Machine-learning estimates for real and hypothetical materials

With ML-r2SCAN shifted to the HSE06 gap, we obtain for MgMn2GeO6 (C2/c, monoclinic) a refractive index at 589 nm of 2.2.
With ML-r2SCAN+rVV10 shifted to the HSE06 gap, we obtain for SrAg4Te3 (P4/mmm, tetragonal) a refractive index at 589 nm of 3.6.
With ML-r2SCAN shifted to the HSE06 gap, we obtain for Th(SeO3)2 (P2_1/c, monoclinic) a refractive index at 589 nm of 1.9.
With ML-r2SCAN shifted to the HSE06 gap, we obtain for Fr2As2Ru3Au4Se6 (P2_1, monoclinic) a refractive index at 589 nm of 3.9.